{"compound": "ReTcNi2Sb2O14", "space_group": "No. 13", "method": "ML-r2SCAN+U", "Debye temperature [K]": 450}
{"compound": "HfCo4Ir", "space_group": "Cmmm", "method": "ML-r²SCAN", "Debye temperature [K]": 367}
{"compound": "TiYNb6", "space_group": "No. 38", "method": "ML-r²SCAN", "Debye temperature [K]": 247}
{"compound": "Ti3Mn2Ga3", "space_group": "P-62m", "method": "ML-r²SCAN", "Debye temperature [K]": 440}
{"compound": "Y2AgGaS5", "space_group": "Cmc21", "method": "ML-r²SCAN", "Debye temperature [K]": 307}
{"compound": "LaSr5Mg6", "space_group": "No. 71", "method": "ML-r²SCAN", "Debye temperature [K]": 219}
{"compound": "SrCaPtGa", "space_group": "R3m", "method": "ML-r2SCAN+rVV10", "Debye temperature [K]": 135}
{"compound": "Cs2LiCo(CN)6", "space_group": "No. 4", "method": "ML-r²SCAN", "Debye temperature [K]": 194}
{"compound": "Mg6PdAg2", "space_group": "No. 189", "method": "ML-r²SCAN", "Debye temperature [K]": 289}
{"compound": "BaAuZn", "space_group": "No. 194", "method": "ML-r²SCAN", "Debye temperature [K]": 128}
{"compound": "La6Ti9Cu8Ni6Sn3", "space_group": "P1", "method": "ML-r²SCAN", "Debye temperature [K]": 290}
{"compound": "Cu3Pd2Ag2", "space_group": "No. 12", "method": "ML-r²SCAN", "Debye temperature [K]": 272}
{"compound": "CaCeZn2Si2", "space_group": "P-3m1", "method": "ML-r²SCAN", "Debye temperature [K]": 392}
{"compound": "Hf4CuAgSn4Ru3", "space_group": "No. 47", "method": "ML-r²SCAN", "Debye temperature [K]": 287}
{"compound": "CaH2", "space_group": "No. 225", "method": "ML-r²SCAN", "Debye temperature [K]": 630}
{"compound": "BaSrTaMg", "space_group": "No. 99", "method": "ML-r²SCAN", "Debye temperature [K]": 167}